Values estimated by a neural network for known or invented materials (not calculations)

formula  functional  remark  predicted Tauc gap [eV]
amorphous Zn0.13Ge0.21Sb0.32Se0.34  ML-r2SCAN with HSE06's shift  a learned potential made the glass; this method failed a lab check  0.54
Zr0.68Ga0.29Sb0.03 glass  ML-r2SCAN with HSE06's shift  a learned potential made the glass; this method failed a lab check  2.64
amorphous Zr0.69Al0.22Si0.09O1.89  ML-r2SCAN with HSE06's shift  a learned potential made the glass; this method failed a lab check  5.27
amorphous silicon zirconium oxynitride (Zr/(Si+Zr) = 0.05, N/(N+O) = 0.94)  ML-r2SCAN with HSE06's shift  a learned potential made the glass; this method failed a lab check  3.70
amorphous Ge0.23Sb0.06Te0.29S0.42  ML-r2SCAN with HSE06's shift  a learned potential made the glass; this method failed a lab check  1.13
amorphous Ge15In8Ag4Te73  ML-r2SCAN with HSE06's shift  a learned potential made the glass; this method failed a lab check  0.50
amorphous P0.03Te0.17Se0.8  ML-r2SCAN with HSE06's shift  a learned potential made the glass; this method failed a lab check  1.08
amorphous Hf0.65Al0.2Zr0.15O1.9  ML-r2SCAN with HSE06's shift  a learned potential made the glass; this method failed a lab check  5.42
amorphous silicon aluminum calcium oxynitride (Al/(Si+Al+Ca) = 0.22, Ca/(Si+Al+Ca) = 0.12, N/(N+O) = 0.55)  ML-r2SCAN with HSE06's shift  a learned potential made the glass; this method failed a lab check  5.03
amorphous Pb73Te27 oxide  ML-r2SCAN with HSE06's shift  a learned potential made the glass; this method failed a lab check  3.01
amorphous Ti0.61Ta0.35Si0.04O2.175  ML-r2SCAN with HSE06's shift  a learned potential made the glass; this method failed a lab check  4.18
amorphous Si0.53Al0.22Zr0.2Y0.05O1.865  ML-r2SCAN with HSE06's shift  a learned potential made the glass; this method failed a lab check  5.80
amorphous Ta0.54Mg0.46O1.81  ML-r2SCAN with HSE06's shift  a learned potential made the glass; this method failed a lab check  4.95
amorphous Ni66Bi34 oxide  ML-r2SCAN with HSE06's shift  a learned potential made the glass; this method failed a lab check  3.19
amorphous Hf0.64Zr0.36Ox  ML-r2SCAN with HSE06's shift  a learned potential made the glass; this method failed a lab check  5.23
amorphous Hf66Sr23Y11 oxide  ML-r2SCAN with HSE06's shift  a learned potential made the glass; this method failed a lab check  5.52
amorphous Si0.42Al0.36Sr0.22O1.6  ML-r2SCAN with HSE06's shift  a learned potential made the glass; this method failed a lab check  6.20
amorphous Te0.56Zr0.26Si0.18O2  ML-r2SCAN with HSE06's shift  a learned potential made the glass; this method failed a lab check  3.85
amorphous B47Si36P17 oxide  ML-r2SCAN with HSE06's shift  a learned potential made the glass; this method failed a lab check  7.88
amorphous Al0.06As0.17Te0.77  ML-r2SCAN with HSE06's shift  a learned potential made the glass; this method failed a lab check  0.65
amorphous hafnium silicon oxynitride (Si/(Hf+Si) = 0.38, N/(N+O) = 0.35)  ML-r2SCAN with HSE06's shift  a learned potential made the glass; this method failed a lab check  3.97
amorphous P0.49Sr0.34Y0.17O1.82  ML-r2SCAN with HSE06's shift  a learned potential made the glass; this method failed a lab check  6.71
amorphous Al0.62Ge0.22P0.09B0.07O1.7  ML-r2SCAN with HSE06's shift  a learned potential made the glass; this method failed a lab check  5.07
amorphous Zr0.61La0.39O1.805  ML-r2SCAN with HSE06's shift  a learned potential made the glass; this method failed a lab check  5.20
amorphous Bi0.48Zr0.4Mg0.12O1.64  ML-r2SCAN with HSE06's shift  a learned potential made the glass; this method failed a lab check  3.54
amorphous La0.48Zr0.44Ba0.08O1.68  ML-r2SCAN with HSE06's shift  a learned potential made the glass; this method failed a lab check  5.19
amorphous Hf56Al34Mo10 oxide  ML-r2SCAN with HSE06's shift  a learned potential made the glass; this method failed a lab check  4.05
amorphous zirconium yttrium oxynitride (Y/(Zr+Y) = 0.1, N/(N+O) = 0.12)  ML-r2SCAN with HSE06's shift  a learned potential made the glass; this method failed a lab check  3.90
amorphous titanium lanthanum oxynitride (La/(Ti+La) = 0.1, N/(N+O) = 0.5)  ML-r2SCAN with HSE06's shift  a learned potential made the glass; this method failed a lab check  2.94
amorphous barium zinc yttrium oxynitride (Zn/(Ba+Zn+Y) = 0.32, Y/(Ba+Zn+Y) = 0.28, N/(N+O) = 0.2)  ML-r2SCAN with HSE06's shift  a learned potential made the glass; this method failed a lab check  2.88
amorphous As0.07P0.1Te0.07Se0.76  ML-r2SCAN with HSE06's shift  a learned potential made the glass; this method failed a lab check  1.30
amorphous Si0.77Sn0.23O2  ML-r2SCAN with HSE06's shift  a learned potential made the glass; this method failed a lab check  4.59